ML estimates

Formula; Symmetry; Method; Result
Y₄Zn₂₃Ag₄; P6/mmm; ML-DFT-r2SCAN; real relative permittivity (n² − k²) at 633 nm -3.7
Ca₂Mg₃Ru₂; C2/m; ML-DFT-r2SCAN; DOS(EF) 0.481 per eV per atom
Ta₅Ti₂Co₄N₉; P1̄; ML-DFT-PBEsol; crystal density 11.2 g/cm3
BiSb3Se6; Cm; ML-r²SCAN+rVV10 and r²SCAN; second-order elastic constant C66 23.5 GPa
CsCrHP₂O₉; P2₁/c; ML-r²SCAN with spin–orbit coupling; conduction-band spin splitting 0.0 meV
Zr₃Au; Pm3̄n; ML-DFT-r2SCAN; D(EF) 0.98 per eV per atom
La₅Ga₅Fe₃; P1; ML-DFT-r2SCAN; longitudinal acoustic velocity 3.64 km s⁻¹
SbPS₃; P4̄m2; ML-r²SCAN+rVV10; ab-plane hole mass 1.21 m₀